Predictions of a model fitted to DFT for known or invented materials (not simulated directly)

Calculations on 63.9ZnO–31.3Ga₂O₃–4.8B₂O₃ glass (mol%) with ML-r²SCAN+rVV10 (remark: a learned potential made the glass) yield an energy of formation from the elements of -1.86 eV atom⁻¹.
With ML-r²SCAN+rVV10, we obtain for Si₀.₆₉Mg₀.₃₁O₀.₆₆N₀.₆₈₇ glass (remark: a learned potential made the glass) an energy of formation from the elements of -1.98 eV atom⁻¹.